Approximate values from a learned model for possibly hypothetical materials

formula  symmetry  case  theory  remark  result
interface between NbSi2 and β-Ga2O3(100)  -  -  ML-r²SCAN  -  interface energy 1.02 J/m²
Ge1 Si1 Y1  Pnma  Ge_Si + Si_Ge antisite pair, charge: 0  ML-r²SCAN  -  energy to exchange two nearby atoms 0.04 eV
O5 Si3  P1  -  ML-r2SCAN+U and HSE06  -  electronic permittivity 2.52
interface of BaHf0.75Ge0.25O3 with LaAl0.5Y0.5O3 on a (001) Ba0.5Sr0.5HfO3 substrate  -  -  an ML model of a dielectric-dependent hybrid + spin-orbit coupling  this method failed a lab check  hole barrier from the first layer into the second -0.33 eV
Ba1 Ir5  P6/mmm  Ir_i diffusion, path: the easiest  ML-r2SCAN on a learned potential's paths  -  migration barrier 1.27 eV
As-Sb-Ge-Ga glass (32 at.% Sb, 26 at.% Ge and 8 at.% Ga, balance As)  -  -  an ML model of a learned potential  -  density 5.29 g/cm³
Al1 Fe3 Rh1  P21/c  (100) face  ML-r²SCAN  -  work function 4.40 eV
2L-HfNbS4  -  -  ML-r2SCAN+rVV10  this method failed a lab check  work of separation 0.325 J/m²
NiAl(110) on X2 oxyorthosilicate-type Y2SiO5(−111)  -  -  ML-r2SCAN+rVV10 with HSE06 band edges  -  electron barrier 2.72 eV
Ga1 Pd2 Pt1 Sn2  P4/m  -  ML-r²SCAN  -  plasma frequency 5.17 eV
Cmcm Al2TiO5(010) on Fm-3m K2Te(111)  -  -  ML-r2SCAN+rVV10  this method failed a lab check  work of separation 0.34 J/m²
Al1 Mn1 Zn1  P4/nmm  -  ML-r²SCAN  -  plasma frequency 4.77 eV
CaScHf3O5  P63mc  -  ML-r²SCAN  -  predicted band gap 0.00 eV
Ba3 F3 N1  P21/m  fluorine-site sulfur  ML-HSE06  further charges may be stable  transition level above valence band (0/-1) 0.64 eV
Cd1 Mo1 Te2  C2/m  -  ML-r2SCAN+rVV10, quasi-harmonic to first order  -  mean linear thermal expansion at 300 K by r2SCAN 16.1 10⁻⁶/K
Fr2 S2 Zn1  Ibam  -  ML-r²SCAN  -  hole mass 2.80 m_e
P4 Rh6 Sr1  P-6m2  (10-11) face  ML-r²SCAN  -  surface energy 1.35 J/m²
amorphous Ge65Sb35 oxide  -  -  ML-r2SCAN+rVV10  a learned potential made the glass  density 4.44 g/cm³
Ca2 Hf2 Mg6 Mn2 Ni1 Se15  P1  -  ML-G0W0 with spin-orbit coupling  -  predicted band gap 1.70 eV
ML arsenene in contact with Zn(0001)  -  -  ML-r2SCAN+rVV10 with HSE06 band edges  this method failed a lab check  electron barrier 0.64 eV
ML SnSe in contact with NiSi2(111)  -  -  ML-r2SCAN+rVV10 with HSE06 band edges  this method failed a lab check  electron barrier 0.82 eV
Bi3 O28 Sb1 Y12  C2/m  -  ML-r²SCAN  -  electronic permittivity by r2SCAN 4.32
Ag2Al2SeS3  C2  -  ML-r²SCAN  -  mean electron mass 0.238 electron masses
Ta3Co  P4/mmm  (211) surface  ML-r²SCAN  -  work function 4.02 eV